Machine-learning estimates, not calculations

ML-predicted HSE06 run on rutile TiO2, V_Ti vacancy beside Ge on the Ti site finished: binding energy (positive if they attract) (Fermi level at mid-gap) = 0.04 eV
ML-HSE06 run on 4H-SiC, Cr_i interstitial next to a F_i interstitial finished: binding energy (positive if they attract) (Cr_i(0) + F_i(-1) → Cr_i–F_i(-1)) = 0.64 eV
ML-HSE06 run on silicon, nearest-neighbor pair of Zn at a Si site and Al replacing a Si atom finished: energy lowering upon pairing, Al_Si(-1) + Zn_Si(0) → Al_Si–Zn_Si(-1) = 0.89 eV
ML-HSE06 run on HfSiO4 in I41/amd, Ga on Hf's site next to Ti on Hf's site finished: E_B (neutral) = 0.14 eV
ML-estimated HSE06 run on hexagonal GeO2, Mg_Ge-Cu_i complex finished: binding energy (Fermi level at the host's own trapped hole's level) = -0.84 eV
ML-HSE06 run on bulk 2H-MoS2, Hf atom occupying a Mo site beside Cl substituting for S finished: binding energy, neutral complex from neutral partners = 1.68 eV
ML-predicted HSE06 run on wurtzite ZnO, nearest-neighbour configuration of a single Br atom replacing O and the Hf_Zn substitutional defect finished: binding energy in the neutral charge state = -1.11 eV
ML-HSE06 run on α-Al2O3 in R-3c, nearest-neighbor pair of In on the Al site and substitutional C on the O sublattice finished: pair binding energy (C_O(+3) + In_Al(0) → C_O–In_Al(+3)) = 0.41 eV
ML-predicted HSE06 run on InGaZnO4 in P2/m, Lu on In's site next to Zn on Ga's site, an ordered alloy finished: neutral complex dissociation energy = 0.06 eV
ML-estimated HSE06 run on cubic CdTe, nearest-neighbor pair of a H atom at an interstitial site and F in place of one Te atom finished: pair binding energy for a Fermi level at the conduction band's bottom = 1.34 eV
surrogate HSE06 run on monoclinic HfO2, Ni_Hf-Hf_i pair finished: binding energy of the neutral pair = 8.7 eV
estimated HSE06 run on bixbyite In2O3, nearest-neighbor pair of an In interstitial and Mg in place of one In atom finished: stabilization energy of the pair in Mg_In(-1) + In_i(+3) → Mg_In–In_i(+2) = 2.6 eV
surrogate HSE06 run on bulk hexagonal BN, As on B's site next to O on N's site finished: pair binding energy at total charge +3 = -2.67 eV
estimated HSE06 run on diamond-cubic Ge in Fd-3m, nearest-neighbor pair of an extra, interstitial C atom and an As atom occupying a Ge site finished: complex binding energy, As_Ge(+1) + C_i(0) → As_Ge–C_i(+1) = 0.34 eV
ML-predicted HSE06 run on wurtzite GaN, nearest-neighbour pair of Lu on the Ga sublattice and O on the N sublattice finished: binding energy of the neutral pair = 0.39 eV
ML-estimated HSE06 run on zinc-blende BAs, F_As-Sb_B pair finished: fixed-charge binding energy for F_As(0) + Sb_B(+1) → F_As–Sb_B(+1) = 2.62 eV